These calculated values have been blurred a little, so none is exact

{"compound": "rhombohedral TaLiO3", "system": "Au(i) migration, 3+ charge state", "method": "approximate r2SCAN", "migration barrier for 3D percolation [eV]": 2.19}
{"compound": "AlN", "system": "aluminum-vacancy-assisted migration of aluminum-site lanthanum, 3- charge state", "method": "approximate r2SCAN", "(0 0 1) in-plane migration barrier [eV]": 3.45}
{"compound": "GaSb", "system": "Si(i) migration, neutral charge state", "method": "approximate r2SCAN", "migration barrier for 3D percolation [eV]": 0.29}
{"compound": "rutile GeO2", "system": "F(i) migration, 1+ charge state", "method": "approximate HSE06", "migration energy barrier along the [1 -1 0] direction [eV]": 1.78}
{"compound": "zinc-blende BN", "system": "Pt(i) migration, neutral charge state", "method": "approximate r2SCAN", "migration barrier for 3D percolation [eV]": 4.15}
{"compound": "W", "system": "tungsten-vacancy-assisted migration of tungsten-site tin", "method": "approximate r2SCAN", "migration barrier for 3D percolation [eV]": 2.53}
{"compound": "garnet Al5Y3O12", "system": "Au(i) migration, 1+ charge state", "method": "approximate r2SCAN", "migration barrier for 3D percolation [eV]": 0.79}
{"compound": "polar orthorhombic HfO2", "system": "C(i) migration, 4+ charge state", "method": "approximate r2SCAN", "migration energy barrier along the [0 0 1] direction [eV]": 1.24}
{"compound": "orthorhombic Si2N2O", "system": "Mo(i) migration, 2+ charge state, unpaired electrons: 4", "method": "approximate r2SCAN", "migration energy barrier along the [0 0 1] direction [eV]": 0.57}
{"compound": "Sc2O3", "space_group": "Ia-3", "system": "B migration by the vacancy mechanism, bixbyite, on Sc's site, paired with a vacancy of Sc, charge -3", "method": "approximate r2SCAN", "migration barrier for 3D percolation [eV]": 2.61}
{"compound": "zinc-blende BAs", "system": "P(i) migration, 1- charge state", "method": "approximate r2SCAN", "migration barrier for 3D percolation [eV]": 1.92}
{"compound": "θ-Al2O3", "system": "aluminum-vacancy-assisted migration of aluminum-site hafnium, 2- charge state", "method": "approximate HSE06", "migration energy barrier along the [0 1 0] direction [eV]": 2.51}